Properties predicted by machine learning (not calculations)

crystal	functional	remark	electron barrier from the first layer into the second [eV]
In0.75Al0.25P/Hg0.6875Mg0.3125S0.9375Se0.0625 heterostructure, (001) orientation, at the in-plane lattice constant of ZnTe	ML-HSE06 with spin–orbit coupling	this method failed a lab check	-0.8
In0.4375Al0.5625Sb/In0.4375Ga0.5625Sb heterostructure, (110) orientation, at the in-plane lattice constant of InAs	ML-HSE06 with spin–orbit coupling	this method failed a lab check	-0.3
InAs/In0.375Al0.625As0.4375P0.5625 heterostructure, (001) orientation, at the in-plane lattice constant of InP	ML-HSE06 with spin–orbit coupling	this method failed a lab check	0.9
InAs0.4375P0.5625/Al0.5Ga0.5As heterostructure, (001) orientation, at the in-plane lattice constant of InP	ML-HSE06 with spin–orbit coupling	this method failed a lab check	0.6
Si0.75Ge0.125Sn0.125/Si heterostructure, (001) orientation, at the in-plane lattice constant of Si0.625Ge0.375	ML-HSE06 with spin–orbit coupling	this method failed a lab check	-0.3
In0.25Ga0.75As0.625Sb0.375/InP on InP(001)	ML-HSE06 with spin–orbit coupling	this method failed a lab check	0.0
Hg0.5625Cd0.4375S0.125Se0.875/MgS0.125Se0.3125Te0.5625 on InAs(001)	ML-HSE06 with spin–orbit coupling	this method failed a lab check	1.7
Zn0.125Cd0.1875Mg0.6875S/Hg0.0625Mg0.9375S0.625Se0.375 heterostructure, (001) orientation, at the in-plane lattice constant of GaAs	ML-HSE06 with spin–orbit coupling	this method failed a lab check	-0.1
InP0.625Sb0.375/AlSb on Al0.75Ga0.25Sb(001)	ML-HSE06 with spin–orbit coupling	this method failed a lab check	1.0
Si0.1875Ge0.8125/Si0.875Ge0.125 heterostructure, (110) orientation, at the in-plane lattice constant of Si0.75Ge0.25	ML-HSE06 with spin–orbit coupling	this method failed a lab check	-0.2
InAs0.1875P0.4375Sb0.375/In0.375Al0.3125Ga0.3125As on GaP(001)	ML-HSE06 with spin–orbit coupling	this method failed a lab check	0.5
InAs0.75P0.25/InP0.5625Sb0.4375 on MgSe0.5625Te0.4375(110)	ML-HSE06 with spin–orbit coupling	this method failed a lab check	0.4
InP0.75Sb0.25/In0.875Al0.125As0.375Sb0.625 on In0.232Ga0.768As(001)	ML-HSE06 with spin–orbit coupling	this method failed a lab check	0.0
In0.9375Ga0.0625P/In0.3125Al0.6875As0.5625Sb0.4375 heterostructure, (110) orientation, at the in-plane lattice constant of InP	ML-HSE06 with spin–orbit coupling	this method failed a lab check	0.6
AlP/Zn0.875Cd0.125Se heterostructure, (001) orientation, at the in-plane lattice constant of GaAs	ML-HSE06 with spin–orbit coupling	this method failed a lab check	0.2
In0.9375Ga0.0625P0.4375Sb0.5625/CdTe on CdTe(001)	ML-HSE06 with spin–orbit coupling	this method failed a lab check	0.7
In0.1875Al0.8125As/In0.5Al0.5P heterostructure, (001) orientation, at the in-plane lattice constant of In0.375Al0.625As	ML-HSE06 with spin–orbit coupling	this method failed a lab check	-0.2
In0.8125Ga0.1875As/In0.1875Al0.8125As heterostructure, (001) orientation, at the in-plane lattice constant of GaAs	ML-HSE06 with spin–orbit coupling	this method failed a lab check	0.8
In0.625Al0.375As/GaAs0.3125Sb0.6875 heterostructure, (001) orientation, at the in-plane lattice constant of InAs	ML-HSE06 with spin–orbit coupling	this method failed a lab check	0.1
In0.125Al0.875P0.6875Sb0.3125/Hg0.5625Cd0.4375S heterostructure, (001) orientation, at the in-plane lattice constant of GaAs	ML-HSE06 with spin–orbit coupling	this method failed a lab check	-1.2
In0.4375Ga0.5625As/In0.125Ga0.875As heterostructure, (110) orientation, at the in-plane lattice constant of GaAs	ML-HSE06 with spin–orbit coupling	this method failed a lab check	0.2
Si0.28125Ge0.71875/Si0.59375Ge0.40625 heterostructure, (001) orientation, at the in-plane lattice constant of Si0.5Ge0.5	ML-HSE06 with spin–orbit coupling	this method failed a lab check	-0.2
GaAs0.8125P0.1875/Al0.6875Ga0.3125As0.125P0.875 heterostructure, (001) orientation, at the in-plane lattice constant of GaAs	ML-HSE06 with spin–orbit coupling	this method failed a lab check	-0.2
In0.8125Ga0.1875As0.1875P0.8125/In0.5Al0.25Ga0.25As0.3125P0.6875 on InP(001)	ML-HSE06 with spin–orbit coupling	this method failed a lab check	0.3
ZnTe/Hg0.1875Zn0.4375Mg0.375Se heterostructure, (001) orientation, at the in-plane lattice constant of In0.9375Al0.0625P	ML-HSE06 with spin–orbit coupling	this method failed a lab check	-1.1
Zn0.5Cd0.25Mg0.25S0.6875Se0.3125/Zn0.8125Mg0.1875S0.25Se0.75 heterostructure, (001) orientation, at the in-plane lattice constant of ZnSe	ML-HSE06 with spin–orbit coupling	this method failed a lab check	0.2
In0.8125Ga0.1875As0.6875P0.3125/Al0.1875Ga0.8125Sb heterostructure, (110) orientation, at the in-plane lattice constant of InP	ML-HSE06 with spin–orbit coupling	this method failed a lab check	0.7
InAs/Cd0.875Mg0.125S0.625Se0.375 heterostructure, (001) orientation, at the in-plane lattice constant of InP	ML-HSE06 with spin–orbit coupling	this method failed a lab check	0.3
GaAs0.625Sb0.375/Al0.0625Ga0.9375As heterostructure, (001) orientation, at the in-plane lattice constant of GaAs	ML-HSE06 with spin–orbit coupling	this method failed a lab check	-0.1
In0.5Ga0.5As0.8125P0.1875/In0.75Al0.25As0.25P0.75 heterostructure, (001) orientation, at the in-plane lattice constant of InP	ML-HSE06 with spin–orbit coupling	this method failed a lab check	0.4
CdS0.4375Se0.3125Te0.25/In0.25Al0.75As heterostructure, (001) orientation, at the in-plane lattice constant of GaSb	ML-HSE06 with spin–orbit coupling	this method failed a lab check	0.6
Si0.34375Ge0.65625/Ge0.9375Sn0.0625 heterostructure, (001) orientation, at the in-plane lattice constant of Si0.5Ge0.5	ML-HSE06 with spin–orbit coupling	this method failed a lab check	0.1